Per our discussion, LiHoNaF5 has an ML-estimated band-gap energy of 9.98 eV.
Typical ML-estimated band gap E_g of C$_{6.4}$Ba$_{0.6}$H$_8$ClCuFO: 2.88 eV
Bear in mind that Si$_{0.6}$Ti$_{0.4}$Se$_2$ has an ML-estimated bandgap of 0.76 electron-volts.
pretty sure the ML-estimated fundamental band gap of AlAs0.1Sb0.9 is 1.93 eV